Surrogate-model predictions

[ML-r2SCAN+rVV10] Pm-3m VIr3(100) on Fm-3m ThGe(100): work of separation = 4.1 J/m²
[ML-r2SCAN+rVV10] I4/m Ti5Se4(100) on Pnma Ca3SiO(100) (remark: this method failed a lab check: work of separation): work of separation = 0.7 J/m²
[ML-r2SCAN+rVV10] Fdd2 PtF4(010) on P63/mmc GaS(0001): work of separation = 0.3 J/m²
[ML-r2SCAN+rVV10] Nb3S4(10-10) (P63/m) with a Mo3Ga(100) (Pm-3n) overlayer: work of separation = 2.5 J/m²
[ML-r2SCAN+rVV10] MoTe2(0001) (P63/mmc) with an YB2(10-11) (P6/mmm) overlayer (remark: this method failed a lab check: work of separation): work of separation = 0.8 J/m²
[ML-r2SCAN+rVV10] ThN(100) (Fm-3m) with a Pt6Si5(001) (P21/m) overlayer: work of separation = 3 J/m²
[ML-r2SCAN+rVV10] BaMgF4(010) (Cmc21) with a ScAlN2(010) (Pmc21) [wurtzite (10-10)] overlayer: work of separation = 0.9 J/m²
[ML-r2SCAN+rVV10] CaPtO3(010) (Cmcm) with a V(110) (Im-3m) overlayer (remark: this method failed a lab check: work of separation): work of separation = 6.4 J/m²
[ML-r2SCAN+rVV10] Im-3m Ir3Ge7(100) on Fm-3m Pt(100): work of separation = 4 J/m²
[ML-r2SCAN+rVV10] TaP(101) (I41md) with a CoSn2(100) (I4/mcm) overlayer: work of separation = 1.9 J/m²
[ML-r2SCAN+rVV10] Ga2Se3(010) (Cc) with a KF(100) (Fm-3m) overlayer: work of separation = 0.4 J/m²
[ML-r2SCAN+rVV10] BeS(110) (F-43m) with a Re(0001) (P63/mmc) overlayer (remark: this method failed a lab check: work of separation): work of separation = 1.6 J/m²
[ML-r2SCAN+rVV10] Pt3Ge(211) (I4/mcm) with a ZrSi2(021) (Cmcm) overlayer: work of separation = 3.5 J/m²
[ML-r2SCAN+rVV10] TaB2(10-11) (P6/mmm) with a TmMg(110) (Pm-3m) overlayer: work of separation = 3 J/m²
[ML-r2SCAN+rVV10] ZnS(111)A (F-43m) with a La(111) (Fm-3m) overlayer (remark: this method failed a lab check: work of separation): work of separation = 1.9 J/m²
[ML-r2SCAN+rVV10] YZn(111) (Pm-3m) with a Ti2O(10-10) (P-3m1) overlayer: work of separation = 3 J/m²
[ML-r2SCAN+rVV10] P63/mmc Ta4AlC3(0001) on P-6m2 InSe(0001) (remark: this method failed a lab check: work of separation): work of separation = 1.5 J/m²
[ML-r2SCAN+rVV10] Ga4GeO8(001) (C2/m) with a WB(001) (I41/amd) overlayer (remark: this method failed a lab check: work of separation): work of separation = 1.5 J/m²
[ML-r2SCAN+rVV10] C2221 Y3TaO7(010) on Fd-3m C(100): work of separation = 2.5 J/m²
[ML-r2SCAN+rVV10] AgInTe2(110) (I-42d) with a Hf5Te4(110) (I4/m) overlayer (remark: this method failed a lab check: work of separation): work of separation = 0.7 J/m²
[ML-r2SCAN+rVV10] Pm-3m TiTc(110) on P63mc CdSe(10-10) (remark: this method failed a lab check: work of separation): work of separation = 1.8 J/m²
[ML-r2SCAN+rVV10] Sr4As2O(001) (I4/mmm) with a GaP(100) (F-43m) overlayer: work of separation = 1.2 J/m²
[ML-r2SCAN+rVV10] CuZn(110) coating on MoB2(10−14) (rhombohedral MoB2 structure) (remark: this method has passed no lab check, and failed one on pairs that react): work of separation = 2.9 J/m²
[ML-r2SCAN+rVV10] LaOF(100) (P4/nmm) with a Pb(100) (Fm-3m) overlayer (remark: this method failed a lab check: work of separation): work of separation = 0.5 J/m²